Machine-learning estimates for possibly hypothetical materials.

Zn0.25Mg0.75Se0.75Te0.25/InAsSb (12.5% Sb), coherently strained to (001)-oriented GaSb
functional: ML-HSE06 + SOC
remark: this method failed a lab check
VBO (first layer relative to the second layer): -1.13 eV

In0.125Ga0.875As0.125Sb0.875/GaPSb (87.5% Sb), coherently strained to (001)-oriented GaSb
functional: ML-HSE06 + SOC
remark: this method failed a lab check
VBO (first layer relative to the second layer): 0.00 eV

MgSTe (68.75% Te)/ZnCdSe (18.75% Zn), coherently strained to (001)-oriented CdSe
functional: ML-HSE06 + SOC
remark: this method failed a lab check
VBO (first layer relative to the second layer): 0.16 eV

InGaAs (12.5% In)/InAlP (12.5% In), coherently strained to (001)-oriented InP
functional: ML-HSE06 + SOC
remark: this method failed a lab check
VBO (first layer relative to the second layer): 0.70 eV

GaAs/InGaP (37.5% In), coherently strained to (001)-oriented In0.875Al0.125As
functional: ML-HSE06 + SOC
remark: this method failed a lab check
VBO (first layer relative to the second layer): 0.33 eV

In0.6875Al0.3125As0.75Sb0.25/AlAs0.375P0.5625Sb0.0625, coherently strained to (001)-oriented GaAs
functional: ML-HSE06 + SOC
remark: this method failed a lab check
VBO (first layer relative to the second layer): 1.05 eV

InGaAs (6.25% In)/Al0.5625Ga0.4375As0.9375P0.0625, coherently strained to (001)-oriented Al0.75Ga0.25As
functional: ML-HSE06 + SOC
remark: this method failed a lab check
VBO (first layer relative to the second layer): 0.37 eV

AlGaSb (18.75% Al)/ZnMgSe (37.5% Zn), coherently strained to (001)-oriented GaAs0.125Sb0.875
functional: ML-HSE06 + SOC
remark: this method failed a lab check
VBO (first layer relative to the second layer): 1.94 eV